Crystal	Symmetry	Functional	Result
junction between InₓAl₁₋ₓAs (x = 0.9375) and GaSb, pseudomorphic on InP(001)	-	ML-HSE06 with spin–orbit coupling	estimated band gap Eg of the first layer 0.459 eV
Ag₂MgGeTe₄	I-4	ML-r2SCAN and r2SCAN+rVV10	ε0 − ε∞ 1.82
Rb2PdSe2	Immm	ML-r2SCAN+rVV10	estimated minimum direct band gap with spin-orbit coupling 1.61 eV
Mo(BF₄)F	C2/c	ML-r2SCAN+U	E(lowest non-FM order) − E(FM) -7 meV per magnetic atom
BaZn2GaAl	I4mm	ML-r2SCAN	daylight transmittance of a 10 nm film 23.3 %
Zr₂MgAu₃Ga₄	P-4m2	ML-r2SCAN	reflectance at a wavelength of 450 nm 52.0 %
ZrCuAg	P-6m2	ML-r2SCAN	elastic stiffness constant C11 211 GPa
Ba₃LiNb₁₃O₃₆	Fm-3m	ML-r2SCAN with spin–orbit coupling	spin-orbit-induced spin splitting in the conduction band 0.0 meV
Ba3Na2Fe2O5S2	I4/mmm	ML-r2SCAN	spin wave (SW) bandwidth WSW 121 meV
Y₃Ir₃Cu₂Sn	Amm2	ML-r2SCAN	density of states at the Fermi level with spin-orbit coupling 0.526 per eV per atom
Mg₈PtGe₂	C2/m	ML-r2SCAN	imaginary part of the interband dielectric function at 0.75 eV 28.4
TiFeIrAl	F-43m	ML-r2SCAN	real part of the refractive index 5.40
junction between AlₓGa₁₋ₓN (x = 0.75) and InₓAl₁₋ₓN (x = 0.375), pseudomorphic on GaN(10−10)	-	ML-HSE06 with spin–orbit coupling	estimated band gap Eg of the second layer 2.84 eV
SrGe7O8	P21	ML-r2SCAN+U	ρ 4.64 g/cm³
Ca₂Au₃Sn	Pmm2	ML-r2SCAN	ratio of bulk to shear moduli (K/G) 2.67
CaYCrCu₃Cl₁₄	P3	ML-r2SCAN+U+rVV10	specific heat at constant volume at 298 K 0.537 J/g·K